| compound | symmetry | theory | refr. index |
|---|---|---|---|
| cubic Cs2PaMn2F12 | F23 | ML-r²SCAN+U and HSE06 | 1.481 |
| orthorhombic ZnAsP | I212121 | ML-r2SCAN | 3.45 |
| orthorhombic InCuGa5O10 | Aem2 | ML-r²SCAN and HSE06 | 1.93 |
| monoclinic Ca2BiAlO6 | P21/c | ML-r2SCAN | 2.10 |
| monoclinic Ac2Mo3O12 | C2/c | ML-HSE06 | 1.86 |
| tetragonal CaNbO2N | P4mm | ML-HSE06 | 2.18 |
| monoclinic TaOCl3 | P2/m | ML-HSE06 | 1.88 |
| monoclinic Na2CdMgI6 | P21 | ML-r²SCAN, of the electrons alone, at long wavelengths | 1.93 |